magnesium zirconium oxide (MgZr6O12) in R-3
functional: ML-r2SCAN+rVV10
predicted band gap: 0.00 eV

Ca-Mg-Co compound CaMg14Co in Pm
functional: ML-DFT (r2SCAN)
predicted band gap: 0.00 eV